crystal	functional	remark	electron barrier from the first layer into the second layer [eV]
SrZr₀.₇₅Hf₀.₂₅O₃/NaNbO₃ on KNbO₃(001)	an ML model of a dielectric-dependent hybrid + spin-orbit coupling	this method failed a lab check	-2.33